Wherever a method is named below, the value is a machine-learned estimate of what it would give, not a calculation or measurement. Some random noise has been added.

ML-predicted HSE06 | Be on Ge's site next to Se on Ge's site in diamond-cubic Ge (Fd-3m) | pair binding energy (> 0 is attractive) for neutral defects | about 2.2 eV
What does ML-predicted HSE06 give for the association energy (neutral pair from neutral constituents, positive means attraction) of the complex formed by substitutional copper on the silicon site and substitutional sulfur on the germanium site in zinc-blende Si0.5Ge0.5 (an ordered alloy)? 2.5 eV.
The ML-predicted HSE06 attachment energy (one extra neutral interstitial joining a neutral cluster, positive if bound) for the AlV cluster in diamond-cubic Ge (Fd3̄m) after capturing an extra H atom between lattice sites is about 2.12 eV.
In ML-predicted HSE06, the pair binding energy (energy cost of separating the pair) for neutral defects associated with Mg on Ge's site next to Na on Ge's site in zinc-blende SiGe (F-43m, an ordered alloy) is 1.1 eV.
The ML-predicted HSE06 result for the incremental binding energy (separate cluster and interstitial minus the combined complex, all neutral) of the O interstitial added to a cluster of one In substituted next to a vacancy in α-Ge is 1.9 eV.
The short answer is that the ML-predicted HSE06 pair binding energy (energy released on pairing) for neutral defects for a complex of ruthenium at the silicon position and boron at the germanium position in zinc-blende SiGe (F$\bar{4}$3m, an ordered alloy) is 0.07 eV.
The ML-predicted HSE06 sequential binding energy (energy with which the preformed neutral cluster holds one further neutral interstitial) for an interstitial Ti atom bound to a vacancy with four Bi on neighbouring lattice sites in Ge is 0.5 eV.
Result for the Y_Si–Co_i complex in diamond cubic silicon, ML-predicted HSE06 level, binding energy of the complex (neutral defects, positive means attraction): 1.55 eV.
Modelling a dopant-vacancy complex of composition Se4V in diamond-cubic Ge (Fd$\bar{3}$m) with ML-predicted HSE06, one finds that the total binding energy (neutral cluster relative to all its separate neutral parts, positive if bound) is 8.4 eV.
System: the niobium interstitial next to arsenic at the germanium position (Nb_i–As_Ge) in zinc-blende SiGe (F-43m, No. 216, alloy with ordered site occupancy); functional: ML-predicted HSE06; binding energy (energy cost of separating the pair) for neutral pair from neutral constituents: 0.76 eV.
The ML-predicted HSE06 value of the E_bind for neutral pair from neutral constituents (positive if bound) for the lithium interstitial paired with the oxygen interstitial (Liᵢ–Oᵢ) in zinc-blende Si₀.₅Ge₀.₅ (F4̄3m, ordered alloy) is 1.0 eV.
ML-predicted HSE06 predicts the E$_{b}$ for neutral defects (positive means attraction) for silver at a substitutional site paired with zirconium at a substitutional site in silicon to be 1.2 eV.
With exchange and correlation described by ML-predicted HSE06, the interstitial-to-cluster binding energy for interstitial O attached to a monovacancy with two Zn substituted in its first shell in Ge (germanium) (remark: all defects neutral) is about 2.43 eV.
In the case of As on Si's site next to interstitial Ru in diamond cubic Si (Fd-3m), the association energy (neutral pair from neutral constituents, positive if bound) from ML-predicted HSE06 is 0.00 eV.
We report the ML-predicted HSE06 vacancy-dopant cluster binding energy (amount by which the neutral cluster lies below all its isolated neutral parts) for the vacancy-centred S2Si2V cluster in diamond-cubic Ge (Fd-3m) as 4.1 eV.
When Cu on Ge's site next to Ga on Si's site in zinc-blende SiGe (F-43m, an ordered alloy) is treated with ML-predicted HSE06, the E_bind (neutral defects, > 0 is attractive) is 0.57 eV.
